Within ML-r2SCAN+rVV10 with HSE06 band edges, N_Te in AlCdSbTe (R3m, #160) (remark: further charges may be stable) is found to have a (-/0) defect level below the bottom of the conduction band of 1.76 eV. Al on Si's site in Si (Cmcm) was studied in ML-HSE06 (remark: further charges may be stable), where its (-/0) defect level below the bottom of the conduction band equals 0.99 eV. Within ML-HSE06, Si on Ni's site in Ni2SiO4 (Fd-3m) (remark: further charges may be stable) is found to have a (-/0) defect level below the bottom of the conduction band of 0.30 eV. Within ML-r2SCAN with HSE06 band edges, Cr_S in Bi2SO6 (Pca21, #29) (remark: further charges may be stable) is found to have a (-/0) defect level below the bottom of the conduction band of 2.67 eV. Ge vacancy in Si3GeBi8O20 (Imm2) was studied in ML-HSE06 (remark: further charges may be stable), where its (-/0) defect level below the bottom of the conduction band equals 2.74 eV. Sb on Se's site in BaAu2SnSe4 (P422) was studied in ML-DD-RSH-CAM (remark: further charges may be stable), where its (-/0) defect level below the bottom of the conduction band equals 0.89 eV. Within ML-DD-RSH-CAM, N on Se's site in AgCu2PSe4 (I-42m) (remark: further charges may be stable) is found to have a (-/0) defect level below the bottom of the conduction band of 1.30 eV. Within ML-r2SCAN with HSE06 band edges, N_Se in RhBiSe (P213, #198) (remark: further charges may be stable) is found to have a (-/0) defect level below the bottom of the conduction band of 0.21 eV. C_As in MgSr2As2 (Cmc21, #36) was studied in ML-r2SCAN+rVV10 with HSE06 band edges (remark: further charges may be stable), where its (-/0) defect level below the bottom of the conduction band equals 1.07 eV. Nb on Zr's site in Ca2ZrO4 (Pbam) was studied in ML-DD-RSH-CAM (remark: further charges may be stable), where its (-/0) defect level below the bottom of the conduction band equals 0.73 eV. Within ML-HSE06, V_Mg in Zr2Mg3Rb3O2F13 (Imma, #74) (remark: further charges may be stable) is found to have a (-/0) defect level below the bottom of the conduction band of 5.28 eV. Within ML-r2SCAN+rVV10 with HSE06 band edges, I_Se in GeAsSe (C2/m, #12) (remark: further charges may be stable) is found to have a (-/0) defect level below the bottom of the conduction band of 0.16 eV.